Machine-learning estimates for materials that may not exist

ScSe2F5 in Immm was studied in ML-r2SCAN+U+rVV10, where its valence-band hole effective mass equals 0.95 m_0.
Within ML-DFT-r2SCAN, Ba3ZnSb2O9 in P-3m1 is found to have a compression modulus of 138 GPa.
Substitutional Pd on the Ga site in CuZn2GaSe4 in I-42m was studied in ML-r2SCAN with HSE06 band edges (remark: further charges may be stable), where its charge-state transition level (+/0) referenced to the VBM equals 0.39 eV.
Within ML-r2SCAN+rVV10, monolayer PtTe2 on NbC(100) is found to have a rigid work of separation of 0.88 J m⁻².
Within ML-r2SCAN+D4, Co4AlB4 in Immm is found to have a compression modulus of 254 GPa.
The copper–aluminum anti-site defect pair in Cu3MgAl2O8 in R-3m (charge: 0) was studied in ML-r2SCAN+U, where its site-exchange energy for two neighboring atoms equals 0.23 eV.
Ir6Bi2B in Fm-3m was studied in ML-DFT-r2SCAN, where its shear elastic modulus equals 67 GPa.
Within ML-r2SCAN with HSE06's shift, non-crystalline Sc0.49Te0.08Se0.43 (remark: a learned potential made the glass; this method failed a lab check) is found to have a predicted optical band gap (Tauc) of 2.31 eV.